Calculated results with some random noise added

With approximate HSE06, we obtain for sulfur replacing an oxygen atom paired with yttrium substituting for hafnium in monoclinic HfO2 (space group P21/c) (remark: a level of S_O–Y_Hf may be missing) a distance of the +3/+1 level below the conduction band of 4.2 eV.